{"formula": "Ge/In0.0625Ga0.9375As0.6875P0.3125 heterojunction, pseudomorphic on Ge(001)", "xc": "ML-HSE06 with spin–orbit coupling", "remark": "this method failed a lab check", "ΔE_c (In0.0625Ga0.9375As0.6875P0.3125 relative to Ge) [eV]": 0.07}